Estimates from a network trained on simulations for known or invented materials:

Ta9As (space group P4/nmm), (101) surface
functional: ML-r²SCAN+rVV10
vacuum work function: 4.15 eV

β-Al1.25Ga0.75O3/β-Al1.5In0.25Ga0.25O3 on β-AlIn0.5Ga0.5O3(−201)
functional: an ML model of a dielectric-dependent hybrid + SOC
remark: this method failed a lab check
conduction band step from β-Al1.25Ga0.75O3 to β-Al1.5In0.25Ga0.25O3: 0.01 eV

V2TiEuO8 (space group C2)
functional: ML-DFT-r2SCAN
shear elastic modulus: 35.8 GPa

amorphous boron silicon aluminum lithium oxide (B0.51Si0.36Al0.07Li0.06O1.62)
functional: ML-DFT-r2SCAN
remark: a learned potential made the glass
static relative permittivity ε_r: 3.99

Au2Sc2TbAs4 (space group C2/m), v_Tb^×, under terbium-rich conditions
functional: ML-DFT-r2SCAN
defect formation enthalpy ΔH_f: 5.83 eV

Ni3Zr2Hf4Se15 (space group P-6m2)
functional: ML-DFT-HSE06
predicted energy gap: 0.05 eV

RuSiV3O11 (space group R-3c)
functional: ML-DFT-r2SCAN
remark: without LO-TO splitting
top zone-centre optical mode: 1027 cm-1

BaCuCrSe3 (space group P-1)
functional: ML-DFT-r2SCAN
high-frequency dielectric constant ε_∞: 9.7

LiNd4AgO8 (space group Cmmm)
functional: ML-DFT-r2SCAN
ε_s: 21.9

LaH2 (111)/MgO (100)
functional: ML-r²SCAN+rVV10 with HSE06 band edges
remark: this method failed a lab check
E_c − E_F at the interface: 2.46 eV

W2C (010)/BaZrO3 (110)
functional: ML-r²SCAN+rVV10 with HSE06 band edges
remark: this method failed a lab check
E_c − E_F at the interface: 0.74 eV

Ca4Ba3O7 (space group R-3m), temperature: 300
functional: ML-DFT-r2SCAN
average lattice thermal conductivity κ_L at 300 K without isotope scattering (Boltzmann transport equation, r2SCAN): 2.62 W/(m·K)